Crystal, Functional, Remark, Work of separation [J/m²]
P6₃mc BeO(101̄0) grown on P4₂/nmc ZrO₂(100), ML-r2SCAN+rVV10, this method failed a lab check, 1.42